ML-DFT-r2SCAN gives Nd3ScO6 in R-3 a shear modulus μ of 54 GPa. ML-DFT-r2SCAN gives CaLa4MgSi2 in C2/m a shear modulus μ of 21.4 GPa. ML-DFT-r2SCAN predicts that Rb3SrNp2O9 in P-3m1 has a shear modulus μ of 43.9 GPa. ML-r²SCAN+U predicts that MgNiTi(PO4)3 in R3c has a shear modulus μ of 54 GPa.